Estimated by a model fitted to DFT

Crystal	Functional	Remark	Work of separation [J/m²]
Pm$\bar{3}$m ThRh$_3$(110)/F$\bar{4}$3m TiPtGe(100) stack	ML-estimated r2SCAN+rVV10	this method failed a lab check: work of separation	4
Pm-3m ScPd3(100) on Pm-3m Ti3AlN(100)	ML-estimated r2SCAN+rVV10	-	4.6
RuAl(110) on Sc-ended ScB2(0001) (aluminium diboride structure)	ML-estimated r2SCAN+rVV10	this method has passed no lab check, and failed one on pairs that react	3.9
F-43m ZnTe(110) on I-42d CuAlSe2(101)	ML-estimated r2SCAN+rVV10	-	0.5
Fm-3m VH2(111) on P-4m2 CdZnTe2(100) [zincblende (110)]	ML-estimated r2SCAN+rVV10	this method failed a lab check: work of separation	0.6
Pbam Ru$_5$Si$_3$(010)/Fm$\bar{3}$m NbC(100) stack	ML-estimated r2SCAN+rVV10	-	3
P6$_3$/mmc Ta$_2$AlC(0001)/P$\bar{3}$m1 SnSe$_2$(0001) stack	ML-estimated r2SCAN+rVV10	this method failed a lab check: work of separation	3.6
4H SiC(10$\bar{1}$0)/C222$_1$ Y$_3$TaO$_7$(100) stack	ML-estimated r2SCAN+rVV10	-	2.5